At the ML-r²SCAN level, Ba2LaMn5Ge4C [P-4m2] shows an estimated E_gap of 0.00 eV. At the ML-r2SCAN+U level, Sr4Ca4Mn7FeO24 [Cm] (remark: without LO-TO splitting) shows a top zone-centre optical mode of 739 cm^-1. According to ML-HSE06, the La-Au-Sn compound La6Au5Sn [Cmmm, no. 65] has an enthalpy of formation of -0.85 eV per atom. At the ML-r2SCAN+U and HSE06 level, the rubidium cobalt gold oxide Rb2CoAuO4 [Amm2, no. 38] shows a static ε_r of 6.38. According to ML-r²SCAN, Li8Mg4Hg3ZnP8 [P-4m2, no. 115] has a modulus of rigidity (G) of 41.6 GPa. At the ML-r²SCAN level, crystalline W3Tc deposited on ZrO2 (remark: a learned potential made the glass; this method failed a lab check) shows an effective work function of the metal on the dielectric of 4.06 eV. According to ML-r2SCAN+rVV10 with HSE06 band edges, an orthorhombic SrNbO3 (010) contact to cubic BeTe (110) (remark: this method failed a lab check) has an E_c − E_F at the interface of 0.73 eV. At the ML-r2SCAN+U level, the nickel iron titanium oxide NiFeTi2O6 [P1, no. 1] shows an optical dielectric constant of 5.80. According to ML-r²SCAN, the Fe-Pd-Pt compound Fe2Pd2Pt5 [C2/m, no. 12] has a free-carrier plasma frequency of 4.30 eV. According to ML-HSE06 + SOC, AlSb/Al0.5625Ga0.4375As0.9375Sb0.0625 on GaAs(110) (remark: this method failed a lab check) has an electron barrier from AlSb into Al0.5625Ga0.4375As0.9375Sb0.0625 of 0.52 eV. According to ML-r²SCAN, the (001) face of palladium germanide Pd4Ge [I4/m, no. 87] has a surface energy σ of 1.48 J m-2. According to ML-r²SCAN, Sr7Cd2Zn4Hf4O21 [Cm, no. 8] has a high-frequency dielectric constant ε_∞ (r2SCAN) of 4.01. At the ML-r²SCAN level, the Na impurity in Ti at T = 500 K shows a grain boundary segregation free energy of -0.28 eV. According to an ML model of the study of adsorption in HSE06 (starting from r2SCAN's structures), the (110) face of CaZrGeO5 [P-1, no. 2] has an adsorption energy E_ads of H at the HSE06 level of 0.66 eV. At the ML-HSE06 level, amorphous Mg36Si32Al32 oxide (remark: a learned potential made the glass) shows an estimated electronic band gap taking tail states into account of 5.27 eV. At the ML-r2SCAN+rVV10 level, amorphous Hf16.7La8.7Nb8O66.6 (remark: a learned potential made the glass) shows an energy of formation ΔE_f of -3.55 eV per atom. At the ML-DD-RSH-CAM with spin-orbit coupling level, Mg3Si2O5(OH)4 [P63cm] shows an estimated E_gap of 9.22 eV. According to ML-r²SCAN, the lutetium copper nitride LuCuN2 [P4/nmm, no. 129] has an enthalpy of formation of -0.79 eV per atom. According to ML-r2SCAN+rVV10 with HSE06 band edges, orthorhombic Ba3GeO (010) deposited on tetragonal Cu2CdSiTe4 (001) has a hole barrier from Ba3GeO into Cu2CdSiTe4 of 0.77 eV. According to ML-HSE06, Sr6AlZn2In7O20 [P21/c, no. 14] has an optical dielectric constant of 3.73. According to ML-r²SCAN, the cadmium zinc selenide Cd2Zn3Se5 [C2, no. 5] has a high-frequency dielectric constant ε_∞ (r2SCAN) of 6.46. At the ML-r²SCAN level, the B impurity in Au at T = 750 K shows a grain boundary segregation free energy of -0.22 eV. According to ML-r²SCAN, the strontium zinc tin oxide Sr2ZnSnO5 [Cmc21, no. 36] has a modulus of rigidity (G) of 50 GPa. According to ML-r2SCAN+rVV10 with HSE06 band edges, a selenium vacancy in lead selenide (PbSe) [Pnma, no. 62] (growth conditions most conducive to defect formation) (remark: further charges may be stable) has a defect formation energy E^f for a mid-gap Fermi level of 0.68 eV.